1. (1 0 1)-oriented CaTi4N5 surface (I4/m): ML-DFT (r2SCAN) surface formation energy 1.42 J/m²
2. KLu3F10 (P63mc): ML-hybrid DFT (HSE06) predicted band gap Eg 9.31 eV
3. PtICl3 (C2/m): ML-r²SCAN+rVV10 CBM effective mass 1.11 mₑ
4. (11-20)-oriented LaAgGe2S6 surface (P63mc): an ML model of the study of adsorption in HSE06+D4 (starting from r²SCAN+rVV10's structures) ΔE_ads(CO) at the HSE06-D4 level -0.52 eV
5. Li2Ca2MgSn2Te6 (R3m): ML-DFT (r2SCAN) ε_elec from r2SCAN 10.2
6. SrScTaO5 (C2/c), (001) surface: ML-DFT (r2SCAN) surface formation energy 1.07 J/m²
7. K3Sr2P (P4/nmm): ML-DFT (r2SCAN) plasma frequency ωp 2.44 eV
8. AgVMoTeO8 (P21/c): ML-DFT (r2SCAN) compression modulus 36.2 GPa
9. (0 0 1)-oriented CuGa5S8 surface (P-42m): ML-DFT (r2SCAN) ionization potential 5.71 eV
10. AcMg3Sc16Sb20 (R-3m): ML-hybrid DFT (HSE06) predicted band gap Eg 0.00 eV
11. Zn3O2 (P4/nmm): ML-DFT (r2SCAN) ΔEf -1.17 eV atom⁻¹
12. Y3InVSe7 (P63): ML-DFT (r2SCAN) hole mass 2.94 mₑ
13. La4Nb3RuO8 (P-31m): ML-DFT (r2SCAN) predicted band gap Eg 0.00 eV
14. Si–Te glass (27 at.% Si and 73 at.% Te): an ML model of a learned potential density ρ 4.47 g/cm³
15. Sc5Ga3Si2Ru5 (P21212): ML-DFT (r2SCAN) compression modulus 150 GPa
16. zirconium dioxide (P21/c), vanadium-for-Zr substitution: an ML model of the study of a defect (r²SCAN, against HSE06's band edges) (remark: further charges may be stable) defect formation energy (DFE) with EF at the center of the band gap, under defect-favoring growth conditions 1.00 eV
17. AgAl/SiO2: ML-DFT (r2SCAN) (remark: a learned potential made the glass; this method failed a lab check) effective metal work function 3.98 eV
18. Al-Hf-Zr-Ge-O-N glass (cation ratio Al:Hf:Zr:Ge = 37:26:23:14, N/(N+O) = 0.35): ML-r²SCAN+rVV10 (remark: a learned potential made the glass) energy of formation -2.55 eV atom⁻¹
19. amorphous Ge50Ti45Hf5 oxide: ML-r²SCAN+rVV10 (remark: a learned potential made the glass) density ρ 4.12 g/cm³
20. (21-30)-oriented MnMoAl2 surface (P-6): ML-DFT (r2SCAN) surface formation energy 1.90 J/m²
21. AlBe/SiO2: ML-DFT (r2SCAN) (remark: a learned potential made the glass; this method failed a lab check) effective metal work function 3.84 eV
22. MgSe0.1875Te0.8125/Cd0.125Mg0.875Te on CdTe(001): ML-HSE06 + spin-orbit coupling (remark: this method failed a lab check) band offset CBM(Cd0.125Mg0.875Te) − CBM(MgSe0.1875Te0.8125) 0.03 eV
23. NiTaO4 (C2/m): ML-r²SCAN+U predicted band gap Eg 0.31 eV
24. Pd2Ga/AlGaAs2(001) interface: ML-r²SCAN with HSE06 band edges (remark: this method failed a lab check) electron barrier height 1.03 eV